{"formula": "Te₂SeBr₃N₃", "sg": "No. 149", "xc": "ML-r²SCAN+rVV10", "valence-band separation E_v1 − E_v2 [eV]": 0.23}